Neural-network predictions for real and hypothetical materials (not calculations):

crystal; symmetry; theory; distance to the next conduction band of its spin [eV]
Cs2UCu2Te3Mo2Se5; C2/c; ML-r2SCAN+rVV10; 0.03
Mn5Co2SbP4O24; No. 2; ML-r2SCAN+U; 0.19
Mn7Cu9Re6O38; No. 111; ML-r2SCAN+U+rVV10; 0.03
K3CeSc2S6; No. 12; ML-r2SCAN+rVV10; 0.10
CuH10Sb4O16; P-1; ML-r2SCAN+U+rVV10; 1.02
K2CeUTe4; No. 10; ML-r2SCAN+rVV10; 0.02
Cs2In3Cu3PtBr4F20; No. 2; ML-r2SCAN+rVV10; 0.08
CaVO(PO4); No. 62; ML-r2SCAN+U; 0.01
FeAgMo4Se2O14; No. 2; ML-r2SCAN+U; 0.06
Ga2Sc2US6; No. 12; ML-r2SCAN+rVV10; 0.07
Ba2Ni4O9; C2221; ML-DFT-r2SCAN; 0.01
SrFeMoO4F; P21/m; ML-r2SCAN+U; 0.01